ML-r²SCAN+rVV10 with HSE06 band edges predicts that Al₃Sc(111)/CeO₂(111) has an electron barrier of 0.70 eV.
ML-r²SCAN+rVV10 with HSE06 band edges predicts that TiAl(101)/Mg₂SiO₄(100) has an electron barrier of 2.63 eV.
ML-r²SCAN+rVV10 with HSE06 band edges gives Ni(111)/Ta₂O₅(100) an electron barrier of 0.95 eV.
ML-r²SCAN+rVV10 with HSE06 band edges predicts that Pb(111)/La₂SiO₅(100) has an electron barrier of 2.72 eV.
ML-r²SCAN+rVV10 with HSE06 band edges predicts that Rh(001)/NaTaO₃(001) has an electron barrier of 0.75 eV.
ML-r²SCAN+rVV10 with HSE06 band edges gives Sn(100) on Si-ended La2SiO5(010) (X1 oxyorthosilicate structure) an electron barrier of 2.24 eV.
ML-r²SCAN+rVV10 with HSE06 band edges predicts that Pd(111)/WO₃(1̄01) has an electron barrier of 0.11 eV.
ML-r²SCAN+rVV10 with HSE06 band edges gives Ir(111) on LaInO3(001) (orthorhombic perovskite structure) an electron barrier of 1.94 eV.
ML-r²SCAN+rVV10 with HSE06 band edges predicts that Sn(100) on PbF2(111) (fluorite structure) has an electron barrier of 2.12 eV.
ML-r²SCAN+rVV10 with HSE06 band edges gives Ni(111)/CdF₂(111) an electron barrier of 0.55 eV.
ML-r²SCAN+rVV10 with HSE06 band edges gives Sb(0001)/YF₃(001) an electron barrier of 4.66 eV.
ML-r²SCAN+rVV10 with HSE06 band edges gives Sn(100)/Ca-terminated CaZrO₃(010) an electron barrier of 1.70 eV.
ML-r²SCAN+rVV10 with HSE06 band edges predicts that Cd(0001)/CeO₂(110) has an electron barrier of 0.93 eV.
ML-r²SCAN+rVV10 with HSE06 band edges gives Ni(001)/β-gallia-type Ga₂O₃(010) an electron barrier of 1.12 eV.
ML-r²SCAN+rVV10 with HSE06 band edges predicts that Ba(110)/LaAlO₃(101̄0) has an electron barrier of 0.73 eV.
ML-r²SCAN+rVV10 with HSE06 band edges gives CuAu(101)/BeO(112̄0) an electron barrier of 5.47 eV.
ML-r²SCAN+rVV10 with HSE06 band edges gives V(110) on BaF2(111) (fluorite structure) an electron barrier of 2.14 eV.
ML-r²SCAN+rVV10 with HSE06 band edges gives Zr(0001)/Si-terminated La₂SiO₅(010) an electron barrier of 1.47 eV.
ML-r²SCAN+rVV10 with HSE06 band edges gives Co(0001)/Ca-terminated CaSnO₃(010) an electron barrier of 0.52 eV.
ML-r²SCAN+rVV10 with HSE06 band edges gives Ta(110)/LiNbO₃(112̄0) an electron barrier of 0.77 eV.
ML-r²SCAN+rVV10 with HSE06 band edges gives Mg(0001)/LiNbO₃(112̄0) an electron barrier of 0.47 eV.
ML-r²SCAN+rVV10 with HSE06 band edges gives Rh(001)/PbWO₄(001) an electron barrier of 1.91 eV.
ML-r²SCAN+rVV10 with HSE06 band edges gives Ir(001)/ZnAl₂O₄(001) an electron barrier of 3.04 eV.
ML-r²SCAN+rVV10 with HSE06 band edges gives Pb(001) on Li3PO4(110) (lithiophosphate structure) an electron barrier of 4.79 eV.